Properties predicted by machine learning (not first-principles results).

Q: What does ML-r²SCAN give for HfMo2O6 in P42/mnm?
A: The compression modulus is 242 GPa.

Q: What does ML-r²SCAN give for SrGaP in P4/nmm, no. 129?
A: The compression modulus is 44.8 GPa.

Q: What does ML-r2SCAN+rVV10 give for SrIn2TeSe6 in C2/m, no. 12?
A: The compression modulus is 32.7 GPa.

Q: What does ML-r²SCAN give for RbEu(SeO4)2 in C2/c?
A: The compression modulus is 34.3 GPa.

Task: estimate the ML-r²SCAN result for Sc7Co2S2 in Imm2.
Answer: compression modulus 83 GPa

Task: estimate the ML-r2SCAN+rVV10 result for Sr3InSb2N in Immm, no. 71.
Answer: compression modulus 47.8 GPa

Task: estimate the ML-r²SCAN result for V2WPt8 in Fm-3m, no. 225.
Answer: compression modulus 265 GPa

Q: What does ML-r²SCAN give for Sc5Mg4Cu in P4/mmm?
A: The compression modulus is 55 GPa.

Q: What does ML-PBEsol give for Mg6Rh2Pt in P-3m1?
A: The compression modulus is 87 GPa.

Q: What does ML-r²SCAN give for Ca4LaCu5 in P2/c, no. 13?
A: The compression modulus is 37.9 GPa.

Q: What does ML-r²SCAN give for ordered Na2Al0.5Ga0.5Pt in Pmma, no. 51?
A: The compression modulus is 35.9 GPa.

Q: What does ML-r2SCAN+U give for Na2V3Ni2Ag2F18 in P21/c?
A: The compression modulus is 53 GPa.

Task: estimate the ML-r2SCAN+rVV10 result for Ba3Li3PO12 in I4/mmm, no. 139.
Answer: compression modulus 81 GPa

Q: What does ML-r2SCAN+rVV10 give for MgGa2GeP4 in I-4, no. 82?
A: The compression modulus is 81 GPa.

Task: estimate the ML-r2SCAN+rVV10 result for Ba2La2Sb3 in I2_13, no. 199.
Answer: compression modulus 41.2 GPa

Q: What does ML-r²SCAN give for Rh2AgZn9 in P4/mmm, no. 123?
A: The compression modulus is 133 GPa.